| crystal | space group | method | shear modulus G [GPa] |
|---|---|---|---|
| strontium thorium phosphide SrTh2P3 | Immm, No. 71 | ML-r2SCAN+rVV10 | 53 |
| Y3GeO5N | Cmc2_1, No. 36 | ML-r²SCAN | 67 |